Compound	Symmetry	Functional	Free-carrier plasma frequency [eV]
Zr15WSi16	Cm	ML-r²SCAN	2.14
Ge12Ir7Rh	P-31m	ML-r²SCAN	3.63
MgCu2Zn2	R-3m	ML-r²SCAN	7.97
TaMoMn4	F-43m	ML-r²SCAN	1.81
LaRhAs2	P21/m	ML-r²SCAN	2.82
SrRu3O9	P21/m	ML-r²SCAN	1.43
Y3NbMn4	R-3m	ML-r²SCAN	2.68
Ba2MgRh4Ge3	Pmmm	ML-r²SCAN	3.15